Estimates from a network trained on simulations (not calculations)

Q: What does ML-r2SCAN+rVV10 give for a (010) slab of TiS2 (titanium sulfide) [Pbcn, #60]?
A: The E_vac − E_VBM is 6.35 eV.

Q: What does ML-r2SCAN+rVV10 give for a (011) slab of CsSi (cesium silicide) [P212121, #19]?
A: The E_vac − E_VBM is 1.98 eV.

Task: estimate the ML-r2SCAN meta-GGA result for a (100) slab of Ba2Ru3O8 (barium ruthenium oxide) [C2/m, #12].
Answer: E_vac − E_VBM 1.42 eV

Task: estimate the ML-r2SCAN meta-GGA result for a (11-20) slab of Al35VN36 (aluminum vanadium nitride) [P3m1, #156].
Answer: E_vac − E_VBM 4.25 eV

Q: What does ML-r2SCAN meta-GGA give for a (11-20)-oriented GaCa2O2N surface [R3m, #160]?
A: The E_vac − E_VBM is 3.62 eV.

Task: estimate the ML-r2SCAN meta-GGA result for a (110)-oriented BaTeSe surface [Cc, #9].
Answer: E_vac − E_VBM 4.71 eV

Task: estimate the ML-r2SCAN meta-GGA result for the (120) surface of RhPSe [Pca21].
Answer: E_vac − E_VBM 5.15 eV

Task: estimate the ML-r2SCAN+rVV10 result for the (100) surface of TlCuSe [P4/nmm].
Answer: E_vac − E_VBM 3.95 eV

Q: What does ML-r2SCAN meta-GGA give for the (001) surface of Ca3ZrTi2Sn3O15 [C2/c]?
A: The E_vac − E_VBM is 6.27 eV.

Q: What does ML-r2SCAN+rVV10 give for a (001)-oriented EuHCl surface [P4/nmm, #129]?
A: The E_vac − E_VBM is 3.06 eV.

Q: What does ML-r2SCAN+rVV10 give for the (100) surface of AuOF [P21/c]?
A: The E_vac − E_VBM is 7.87 eV.

Task: estimate the ML-r2SCAN+rVV10 result for a (100) slab of Cs2Th2Se5 (cesium thorium selenide) [Cmce, #64].
Answer: E_vac − E_VBM 2.52 eV

Task: estimate the ML-r2SCAN meta-GGA result for a (10-10) slab of Zn2Mo3O8 (zinc molybdenum oxide) [P63mc, #186].
Answer: E_vac − E_VBM 5.11 eV

Task: estimate the ML-r2SCAN meta-GGA result for a (11-20)-oriented Bi3SbTe6 surface [R3m, #160].
Answer: E_vac − E_VBM 4.99 eV

Task: estimate the ML-r2SCAN+rVV10 result for the (100) surface of Be10Hg7Ge14As28P2 [I-4].
Answer: E_vac − E_VBM 5.07 eV

Task: estimate the ML-r2SCAN meta-GGA result for a (001) slab of Sr4YTaO8 (strontium yttrium tantalum oxide) [Cmmm, #65].
Answer: E_vac − E_VBM 4.33 eV

Task: estimate the ML-r2SCAN meta-GGA result for a (131)-oriented EuOHBr surface [C2/m, #12].
Answer: E_vac − E_VBM 2.63 eV

Q: What does ML-r2SCAN meta-GGA give for a (001)-oriented InAgSeS surface [P-1, #2]?
A: The E_vac − E_VBM is 5.86 eV.

Q: What does ML-r2SCAN meta-GGA give for a (100) slab of Hf2SnO5 (hafnium tin oxide) [P21/c, #14]?
A: The E_vac − E_VBM is 5.59 eV.

Task: estimate the ML-DFT-LDA result for a (001) slab of Li8Zr7N12 (lithium zirconium nitride) [C2/m, #12].
Answer: E_vac − E_VBM 2.61 eV

Q: What does ML-r2SCAN meta-GGA give for the (101) surface of Mn2Te3O8 [C2/c]?
A: The E_vac − E_VBM is 4.78 eV.

Q: What does ML-r2SCAN meta-GGA give for the (1-10) surface of Rb2ZnP2Se6 [P-1]?
A: The E_vac − E_VBM is 5.04 eV.

Task: estimate the ML-r2SCAN meta-GGA result for a (10-1) slab of RbCrSnS4 (rubidium chromium tin sulfide) [Pm, #6].
Answer: E_vac − E_VBM 4.92 eV

Task: estimate the ML-r2SCAN meta-GGA result for a (111) slab of CsScSe2 (cesium scandium selenide) [Fd-3m, #227].
Answer: E_vac − E_VBM 3.07 eV

Q: What does ML-r2SCAN+rVV10 give for a (110) slab of Li2CaI4 (lithium calcium iodide) [P4122, #91]?
A: The E_vac − E_VBM is 6.60 eV.

Task: estimate the ML-r2SCAN+rVV10 result for a (001)-oriented Al4LiFrSb2Te4 surface [I-4m2, #119].
Answer: E_vac − E_VBM 1.89 eV

Task: estimate the ML-r2SCAN meta-GGA result for a (110) slab of TlNaBiF6 (thallium sodium bismuth fluoride) [Cmmm, #65].
Answer: E_vac − E_VBM 6.94 eV

Task: estimate the ML-r2SCAN+rVV10 result for a (100)-oriented LaSbOSe2 surface [P4/nmm, #129].
Answer: E_vac − E_VBM 4.63 eV

Q: What does ML-r2SCAN meta-GGA give for a (111)-oriented GaScSiO5 surface [Cc, #9]?
A: The E_vac − E_VBM is 7.00 eV.

Q: What does ML-r2SCAN+U give for the (10-12) surface of NaZnCrF6 [P-31c]?
A: The E_vac − E_VBM is 6.90 eV.

Q: What does ML-r2SCAN meta-GGA give for a (010)-oriented GdB3O6 surface [Ibam, #72]?
A: The E_vac − E_VBM is 7.22 eV.

Task: estimate the ML-r2SCAN+rVV10 result for the (110) surface of BePo [F-43m].
Answer: E_vac − E_VBM 4.95 eV